Surrogate-model predictions

When the interstitial As atom carrying total charge +1 in ZrO2 (tetragonal) is calculated with ML-HSE06, the migration barrier is 1.34 eV.
When As migration by the interstitial mechanism in SiC (P63mc) (4H, charge -1) is calculated with estimated r2SCAN, the diffusion barrier is 1.61 eV.
We ran estimated HSE06 on a single Cu interstitial next to a single Al vacancy in alpha-Al2O3 and found that its neutral-state association energy is 11.5 eV.
We ran ML-HSE06 on the 1NN complex of the Ba_Ga substitutional defect with substitutional B on the Ga site in β-Ga2O3 and found that its binding energy of the pair in charge state -1 is 0.78 eV.
When Li at an interstitial site adjacent to a single N atom replacing Si in silicon is calculated with surrogate HSE06, the binding energy (positive if they attract) (N_Si(-1) + Li_i(+1) → N_Si–Li_i(0)) is 1.23 eV.